Surrogate-model predictions

* tetragonal Sn(110) on an AlB2-type YSi₂(112̄0) substrate: ML-predicted r2SCAN+rVV10 work of separation 1.13 J m-2
* tetragonal CdSnP₂(101) on a TiO₂(110) (P4₂/mnm) substrate: ML-predicted r2SCAN+rVV10 work of separation 0.56 J m-2
* cubic V₃Si(100) on an orthorhombic PdSi(101) substrate: ML-predicted r2SCAN+rVV10 work of separation 3.5 J m-2
* rock-salt ThP(100) on an α-Ti₃AlC₂(0001) substrate: ML-predicted r2SCAN+rVV10 work of separation 2.7 J m-2